Q: What does ML-DFT-r2SCAN give for crystalline HfBaN2 on an a-Al2O3 substrate, interfacial oxygen 2 nm⁻² (remark: a learned potential made the glass; this method failed a lab check)?
A: The effective work function is 3.69 eV.

Q: What does ML-DFT-r2SCAN give for crystalline Sc3Hf on an a-HfO2 substrate (remark: a learned potential made the glass; this method failed a lab check)?
A: The effective work function is 3.44 eV.

Q: What does ML-DFT-r2SCAN give for AlIr on amorphous HfO2 (remark: a learned potential made the glass; this method failed a lab check)?
A: The effective work function is 3.96 eV.

Q: What does ML-DFT-r2SCAN give for Tl3Cu on amorphous HfO2 (remark: a learned potential made the glass; this method failed a lab check)?
A: The effective work function is 3.86 eV.

Task: estimate the ML-DFT-r2SCAN result for largely disordered Sc3Re on an a-Al2O3 substrate, interfacial oxygen 4.5 nm⁻² (remark: a learned potential made the glass; this method failed a lab check).
Answer: effective work function 3.23 eV

Task: estimate the ML-DFT-r2SCAN result for Co3Ga on an a-SiO2 substrate (remark: a learned potential made the glass; this method failed a lab check).
Answer: effective work function 4.27 eV

Q: What does ML-DFT-r2SCAN give for crystalline Ti3MoC4 on an a-Al2O3 substrate (remark: a learned potential made the glass; this method failed a lab check)?
A: The effective work function is 4.16 eV.

Task: estimate the ML-DFT-r2SCAN result for BaBe on an a-HfO2 substrate (remark: a learned potential made the glass; this method failed a lab check).
Answer: effective work function 3.26 eV